VP [P6_3/mmc, no. 194] by ML-r2SCAN → smallest intraband plasma frequency 2.15 eV
Si2PbS2I2O14 [P21] by ML-r²SCAN+rVV10 → net spin moment 0.000 μB per atom